Formula; Space group; Case; Method; Remark; (1−/0) CTL above the VBM [eV]
Tb2Ti2O5S2; I4/mmm; Mg on Tb's site; ML-HSE06 hybrid DFT; "further charges may be stable; 4f levels left out"; 0.04
monoclinic HfO2; P21/c; Ta on the Hf site; ML-HSE06 hybrid DFT; further charges may be stable; 5.12
triclinic C7H10V3FNO12P3; P-1; vacant H site; ML-HSE06 hybrid DFT; further charges may be stable; 2.64
orthorhombic Ba4MgSi2N6; Fddd; Cs on the Ba site; ML-r²SCAN with HSE06 band edges; further charges may be stable; 0.54
tetragonal CuGa3As2Te2; P-4m2; C on the As site; ML-DD-RSH-CAM; further charges may be stable; 0.02
γ-Mg2GeO4; -; Al on the Ge site; ML-DD-RSH-CAM; further charges may be stable; 2.70
rhombohedral Bi2Te2Se; R-3m; C on the Bi site; ML-r²SCAN+rVV10 with HSE06 band edges; further charges may be stable; 0.08
tetragonal BaZnAsF; P4/nmm; Zn-on-Ba antisite defect; ML-r²SCAN with HSE06 band edges; further charges may be stable; 0.77
Ga7AlAs8; F-43m; interstitial As; ML-HSE06 hybrid DFT; further charges may be stable; 0.99
orthorhombic Mg2ZnSe2S; Cmc21; Li on the Zn site; ML-r²SCAN with HSE06 band edges; further charges may be stable; 0.92
triclinic BaSb2F12; P-1; O on the F site; ML-r²SCAN+rVV10 with HSE06 band edges; further charges may be stable; 4.27
trigonal YAlN2; P3121; vacant Al site; ML-r²SCAN with HSE06 band edges; further charges may be stable; 1.46